the crystalline AlIr/a-HfO₂ interface, interfacial oxygen 2 nm⁻² was studied in ML-r2SCAN (remark: a learned potential made the glass), where its work per unit area to separate the interface without relaxation equals 3.57 J/m2.

AlCa on amorphous HfO2 with 4.5 O/nm² between them was studied in ML-r2SCAN (remark: a learned potential made the glass), where its work per unit area to separate the interface without relaxation equals 2.93 J/m2.

the crystalline MoTiN₂/a-HfSiO₄ interface was studied in ML-r2SCAN (remark: a learned potential made the glass), where its work per unit area to separate the interface without relaxation equals 1.12 J/m2.

Within ML-r2SCAN, the AuCr/a-ZrO₂ interface (remark: a learned potential made the glass) is found to have a work per unit area to separate the interface without relaxation of 1.61 J/m2.

Within ML-r2SCAN, the CdMg/a-HfO₂ interface, interfacial oxygen 7 nm⁻² (remark: a learned potential made the glass) is found to have a work per unit area to separate the interface without relaxation of 3.93 J/m2.

the crystalline Mo₃Sc/a-HfSiO₄ interface, interfacial oxygen 2 nm⁻² was studied in ML-r2SCAN (remark: a learned potential made the glass), where its work per unit area to separate the interface without relaxation equals 2.45 J/m2.

Ca on amorphous SiO2 was studied in ML-r2SCAN (remark: a learned potential made the glass), where its work per unit area to separate the interface without relaxation equals 3.30 J/m2.

the Rh₃Ti/a-SiO₂ interface was studied in ML-r2SCAN (remark: a learned potential made the glass), where its work per unit area to separate the interface without relaxation equals 1.00 J/m2.

the Y/a-ZrO₂ interface was studied in ML-r2SCAN (remark: a learned potential made the glass), where its work per unit area to separate the interface without relaxation equals 4.84 J/m2.

the W₃Pt/a-Al₂O₃ interface, interfacial oxygen 4.5 nm⁻² was studied in ML-r2SCAN (remark: a learned potential made the glass), where its work per unit area to separate the interface without relaxation equals 2.23 J/m2.

Within ML-r2SCAN, the Ag₃Sc/a-Al₂O₃ interface (remark: a learned potential made the glass) is found to have a work per unit area to separate the interface without relaxation of 1.86 J/m2.

the crystalline NbTaC₂/a-HfO₂ interface was studied in ML-r2SCAN (remark: a learned potential made the glass), where its work per unit area to separate the interface without relaxation equals 1.80 J/m2.